Rough figures, taken from calculations and perturbed at random

approximate HSE06 run on α-Al2O3, 1NN complex of the Ge_Al substitutional defect with the Zn-on-Al substitution finished: binding energy (positive if they attract) (Ge_Al(-1) + Zn_Al(-1) → Ge_Al–Zn_Al(-2)) = -0.51 eV
approximate r2SCAN run on Si in Fd-3m, migration of interstitial zinc, diamond-cubic, charge 0 finished: energy barrier for diffusion (excluding formation) (in all three dimensions) = 1.62 eV
approximate HSE06 run on monoclinic HfO2, complex of zirconium replacing a hafnium atom and a V_Hf vacancy (remark: the host may rearrange around Zr_Hf–v_Hf(-1); the host may rearrange around v_Hf(-1)) finished: pair binding energy (Zr_Hf(0) + v_Hf(-1) → Zr_Hf–v_Hf(-1)) = 0.08 eV
approximate HSE06 run on monoclinic Ga2O3, Zn on Ga's site next to a vacancy of O finished: association energy for Zn_Ga(-1) + v_O(0) → Zn_Ga–v_O(-1) = 0.65 eV
approximate HSE06 run on hexagonal La2O3, carbon replacing an oxygen atom (remark: the host may rearrange around C_O(+6); C_O(+6) may not be converged; the host may rearrange around C_O(+4)) finished: transition level above valence band (+6/+4) = 2.33 eV
approximate HSE06 run on monoclinic ZrO2 in P21/c, Mg_Zr-Sc_Zr pair finished: pair binding energy at total charge -1 = 0.06 eV
approximate HSE06 run on zinc-blende GaAs in F-43m, nearest-neighbour configuration of a single C atom replacing As and a single Si atom replacing Ga finished: binding energy for all-neutral constituents = 1.59 eV
approximate HSE06 run on Hf0.5Zr0.5O2 in hafnia's polar orthorhombic form, with Hf and Zr in alternate (001) planes, Y at a site normally held by Hf and the Ta-on-Hf substitution on neighbouring sites finished: transition level for +1/0 relative to the VBM = 0.68 eV
approximate HSE06 run on 4H-SiC in P63mc, O on C's site next to Si on C's site finished: binding energy (positive if they attract) (O_C(0) + Si_C(0) → O_C–Si_C(0)) = 1.58 eV
approximate HSE06 run on alpha-GaN, nearest-neighbour configuration of the In_Ga substitutional defect and a vacancy on the Ga sublattice (remark: In_Ga–v_Ga(+1) can rearrange into a lower defect; In_Ga–v_Ga can rearrange into a lower defect) finished: +1/0 ionization level above the VBM = 0.58 eV
approximate HSE06 run on α-quartz SiO2, Sn on Si's site next to interstitial O finished: binding energy (Fermi level at the valence band's top) = 1.12 eV